compound; functional; unrelaxed work of separation [J/m²]
Cu(100) contact to single-layer ZrS3; ML-r2SCAN+rVV10; 2.07
VSe2 contact to single-layer MoTe2; ML-r2SCAN+rVV10; 0.34
monolayer PtTe2 on 1T-TaSe2; ML-r2SCAN+rVV10; 0.31
Mg(10-10) contact to single-layer arsenene; ML-r2SCAN+rVV10; 0.53
TiTe2 contact to single-layer PdSe2; ML-r2SCAN+rVV10; 0.27
TaS2 contact to single-layer MoTe2; ML-r2SCAN+rVV10; 0.36
Sb(0001) contact to single-layer HfS2; ML-r2SCAN+rVV10; 0.25
Ti(11-20) contact to single-layer arsenene; ML-r2SCAN+rVV10; 6.25
Td-MoTe2 contact to single-layer WS2; ML-r2SCAN+rVV10; 0.26
TiC(100) contact to single-layer SnS; ML-r2SCAN+rVV10; 0.70
Pd(110) contact to single-layer MoTe2; ML-r2SCAN+rVV10; 1.70
Ag(110) contact to single-layer SnSe2; ML-r2SCAN+rVV10; 1.09